Rough figures, taken from calculations and perturbed at random

We ran approximate HSE06 on Ta occupying one Hf site paired with a single Sr atom replacing Hf at nearest-neighbour distance in HfZrO4 [Pc] (an ordered alloy) and found that its CBM-referenced depth of ε(-2/-3) is 0.35 eV.

We ran approximate HSE06 on the Ga_Mg-V_Mg complex in B1 MgO and found that its +1/0 level below the conduction band minimum is 6.37 eV.